Estimates, from a fitted model

For each compound: ML-estimated elastic constant C44 [GPa]; ML-estimated formation energy [eV per atom]; ML-estimated bulk modulus [GPa]
BaRbH3: 9.4 -0.47 17.2
Rh0.3V0.7 (Im-3m): 93 -0.29 219
GePSb4: 21.3 -0.02 41.4
MoC: 246 -0.19 351
InO: 28.4 -1.59 93
Ni2GeS4: 43.4 -0.50 88
Cs7Cr4Br19: 5.7 -1.55 11.7
Fe0.78Mn0.22: 130 0.01 138
V0.84Ta0.16: 41.0 -0.06 165
Cd2AsI: 13.1 -0.39 32.8
Cr0.71Ru0.29: 103 0.03 223
Al0.7Ni0.3: 66 -0.46 127
InO2Tl: 26.0 -1.37 86
VCoNi: 126 -0.15 201
Pt0.7Rh0.3 (Fm-3m, #225): 108 0.02 272
Ti3Au0.92C0.08: 64 -0.38 145
Ba4Sb3: 13.8 -1.19 31.5
TiSiO4: 87 -3.20 173
Ba0.08Ca0.92F2: 32.8 -4.25 79
MnTa2: 87 -0.11 222
RbCdI3: 5.9 -1.13 14.9
AlAg3SnSe5: 15.3 -0.46 44.9
Rh2WS6: 55 -0.61 96
Mn0.4Fe0.6V: 95 -0.22 160